Surrogate-model predictions

We ran ML-predicted r²SCAN+rVV10 on the Sr (111)/rock salt-type NaF (001) interface (remark: this method failed a lab check: a work of adhesion's change between two substrates) and found that its work of separation (WoS) is 0.3 J m-2. We ran ML-predicted r²SCAN+rVV10 on CuI (110) (F-43m)/Ba<sub>3</sub>MgNb<sub>2</sub>O<sub>9</sub> (11-20) (P-3m1) and found that its work of interfacial separation is 0.6 J m-2. When P-3m1 PdTe2(0001) on F-43m AlAs(111)A is calculated with ML-predicted r²SCAN+rVV10 (remark: this method failed a lab check: work of separation), the work of interfacial separation is 0.7 J m-2. We ran ML-predicted r²SCAN+rVV10 on YAg (110) (Pm-3m)/Cu (100) (Fm-3m) and found that its work of interfacial separation is 2.8 J m-2. When Hf (10-11) (P6<sub>3</sub>/mmc)/NbSb<sub>2</sub> (10-1) (C2/m) is calculated with ML-predicted r²SCAN+rVV10, the work of interfacial separation is 2.6 J m-2. When the Ca (111)/rhombohedral trifluoride-type AlF<sub>3</sub> (01−12) interface is calculated with ML-predicted r²SCAN+rVV10 (remark: this method failed a lab check: a work of adhesion's change between two substrates), the work of separation (WoS) is 1.1 J m-2. When R32 Ni3Se2(01-12) on P63/mmc Co(0001) is calculated with ML-predicted r²SCAN+rVV10, the work of interfacial separation is 2.1 J m-2. We ran ML-predicted r²SCAN+rVV10 on Bi<sub>2</sub>Ru<sub>2</sub>O<sub>7</sub> (111) (Fd-3m)/Pb (111) (Fm-3m) and found that its work of interfacial separation is 1.3 J m-2. When AlPO<sub>4</sub> (10-10) (P3<sub>1</sub>21)/ZnF<sub>2</sub> (101) (P4<sub>2</sub>/mnm) is calculated with ML-predicted r²SCAN+rVV10, the work of interfacial separation is 1.1 J m-2. We ran ML-predicted r²SCAN+rVV10 on the RuAl (110)/rock salt-type TaC (110) interface (remark: this method has passed no lab check, and failed one on pairs that react) and found that its work of separation (WoS) is 4.5 J m-2. When HfSi<sub>2</sub> (010) (Cmcm)/MgV<sub>2</sub>O<sub>6</sub> (001) (C2/m) is calculated with ML-predicted r²SCAN+rVV10 (remark: this method failed a lab check: work of separation), the work of interfacial separation is 2.1 J m-2. We ran ML-predicted r²SCAN+rVV10 on TmTl (100) (Pm-3m)/MoC (11-20) (P-6m2) and found that its work of interfacial separation is 3.5 J m-2. When Pm-3m Ti3AlC(111) on P-6m2 WC(11-20) is calculated with ML-predicted r²SCAN+rVV10, the work of interfacial separation is 6.1 J m-2. We ran ML-predicted r²SCAN+rVV10 on the CuZn (110)/TiAl-terminated antiperovskite-type Ti<sub>3</sub>AlC (111) interface (remark: this method has passed no lab check, and failed one on pairs that react) and found that its work of separation (WoS) is 3.4 J m-2. We ran ML-predicted r²SCAN+rVV10 on Ho (0001) (P6<sub>3</sub>/mmc)/BaTiF<sub>6</sub> (11-20) (R-3m) (remark: this method failed a lab check: work of separation) and found that its work of interfacial separation is 1.9 J m-2. When the Na (110)/MnP-type PdSi (011) interface is calculated with ML-predicted r²SCAN+rVV10 (remark: this method has passed no lab check, and failed one on pairs that react), the work of separation (WoS) is 1.6 J m-2.